Formula & Symmetry & System & Functional & Remark & Result \\
\hline
β-Al0.5Ga1.5O3/β-Al0.75In0.5Ga0.75O3 on β-Al0.5Ga1.5O3(001) & - & - & an ML model of a dielectric-dependent hybrid with spin–orbit coupling & this method failed a lab check & valence band step from β-Al0.75In0.5Ga0.75O3 to β-Al0.5Ga1.5O3 -0.2 eV \\
Ta4PbO11 & P2/c, No. 13 & - & ML-r2SCAN & - & κL (avg., isotopically pure, 300 K, r2SCAN-BTE) 2.6 W/m·K \\
Ru3Ti4K2C2O8 & Cm, No. 8 & - & ML-r2SCAN & - & formation energy -2.1 eV/atom \\
Ge (germanium) & R-3m, No. 166 & (01-15) slab & ML-r²SCAN+rVV10 & - & E_surf 1.2 J m-2 \\
BiCa3P & C2/c, No. 15 & - & ML-r²SCAN and r²SCAN+rVV10 & - & ε_inf 8 \\
In0.5Al0.1875Ga0.3125As/AlSb, pseudomorphic on GaSb(001) & - & - & ML-HSE06 with spin–orbit coupling & this method failed a lab check & conduction band step from In0.5Al0.1875Ga0.3125As to AlSb 1.1 eV \\
InCdAgSe3 & Cm, No. 8 & Mn_{In} & ML-r²SCAN+rVV10 with HSE06 band edges & further charges may be stable & trap level Et − Ev (0/−) 0.2 eV \\
LuB2–InAlAs2(001) interface & - & - & ML-r²SCAN with HSE06 band edges & this method failed a lab check & Ec − EF at the interface 0.4 eV \\